{"compound": "Ag3In2(VO4)3", "space_group": "R-3c", "method": "ML-HSE06", "estimated E_g [eV]": 3.60}